amorphous Ti50Te28Cu22 oxide was studied in ML-r²SCAN with HSE06's shift (remark: a learned potential made the glass; this method failed a lab check), where its estimated Tauc gap equals 3.62 eV.
Within ML-DD-RSH-CAM, Se vacancy in Sr2Bi2Se5 (space group P-3m1) (remark: further charges may be stable) is found to have an ε(+1/0) − E_v of 1.19 eV.
the AuZn/SiGe (001) contact was studied in ML-r²SCAN with HSE06 band edges (remark: this method failed a lab check), where its n-SBH equals 0.84 eV.
Within ML-r2SCAN, monoclinic Ge2As2S7 (space group Pc, monoclinic) is found to have an effective mass (holes) of 2.68 m_e.
SiO2/HfO2 (amorphous, oxide dipole layer with Sr/Ti = 75/25) was studied in ML-r2SCAN (remark: a learned potential made the glass; this method failed a lab check; the HfO2 is largely crystalline), where its ΔV_T equals -0.921 V.
orthorhombic Li5InTe3 (space group Cmcm, orthorhombic) was studied in ML-r²SCAN+rVV10, where its estimated band gap equals 0.78 eV.
Sc7Ir2O2 (space group Imm2) was studied in ML-r2SCAN, where its plasma energy ħω_p equals 1.75 eV.
Na2GaH5 (space group I41/amd) was studied in ML-r2SCAN, where its static dielectric constant equals 8.3.